Learned estimates of DFT results for materials that may not exist

| Formula | Space group | Method | Result |
|---|---|---|---|
| monolayer GaS on TaN(100) | - | ML-r2SCAN+rVV10 | unrelaxed W_sep 2.1 J/m2 |
| CsRu3O6 | P21/m | ML-r2SCAN | modulus of rigidity 26 GPa |